Within ML-r2SCAN+rVV10, amorphous W–Al–Ca–Zr–O–N (16.4 at.% W, 14.6 at.% Al, 3.3 at.% Ca, 2.2 at.% Zr, 33 at.% O and 30.5 at.% N) (remark: a learned potential made the glass) is found to have a density ρ of 6.1 g/cc. Within ML-hybrid DFT (HSE06), a substitutional Bi impurity at the S site in monoclinic Ba2As2S6 (space group P21/c) (remark: further charges may be stable) is found to have an acceptor ionization energy (0/-) of 1.9 eV. Within ML-DFT (r2SCAN), Ag2SiTi (space group Pmmn) is found to have a bulk modulus B of 119 GPa. monoclinic Ca3Be9B8Ir14Pd2 (space group Cm) was studied in ML-DFT (r2SCAN), where its unscreened plasma frequency equals 3.1 eV.